{"formula": "InAs (110)/TlF₃ (010) interface", "xc": "ML-r2SCAN+rVV10", "remark": "this method failed a lab check", "work of interfacial separation [J/m²]": 1.61}
{"formula": "V₈N (100)/body-centered cubic W (100) interface, lattice match 3", "xc": "ML-r2SCAN+rVV10", "remark": "this method failed a lab check", "work of interfacial separation [J/m²]": 6.38}
{"formula": "Fm-3m Cu(100) on P-43m Cu3VSe4(100)", "xc": "ML-r2SCAN+rVV10", "remark": "this method failed a lab check", "work of interfacial separation [J/m²]": 1.27}
{"formula": "ε-GaSe (0001)/RhSi (100) interface, lattice match 3", "xc": "ML-r2SCAN+rVV10", "remark": "this method failed a lab check", "work of interfacial separation [J/m²]": 0.51}